ML estimates for possibly hypothetical materials (not simulated directly).

Crystal	Method	Remark	Unrelaxed work of separation [J/m²]
crystalline Ti3ScN4/amorphous Al2O3 interface, with 7 interfacial O atoms per nm²	ML-r2SCAN	a learned potential made the glass	4.02
Ag3Ba/amorphous Al2O3 interface	ML-r2SCAN	a learned potential made the glass	1.42
Pt3Sn/amorphous HfSiO4 interface	ML-r2SCAN	a learned potential made the glass	0.56
PtZr on amorphous Al2O3 with 2 O/nm² between them	ML-r2SCAN	a learned potential made the glass	3.18
largely disordered Pt3Y/amorphous Al2O3 interface	ML-r2SCAN	a learned potential made the glass	2.65
crystalline V3Pd/amorphous Al2O3 interface, with 2 interfacial O atoms per nm²	ML-r2SCAN	a learned potential made the glass	2.73
Ir3Sc/amorphous HfO2 interface	ML-r2SCAN	a learned potential made the glass	3.38
Bi3Mg/amorphous ZrO2 interface, with 4.5 interfacial O atoms per nm²	ML-r2SCAN	a learned potential made the glass	3.06